Estimates from a network trained on simulations for possibly hypothetical materials (not first-principles results)

## Ba5Ta3Nb3Bi5 (space group F-43m)
ML-r2SCAN+rVV10 results
formation energy: -0.30 eV per atom

## K2AgRhI6 (space group P-3m1)
ML-r2SCAN+rVV10 results
bulk modulus: 16.2 GPa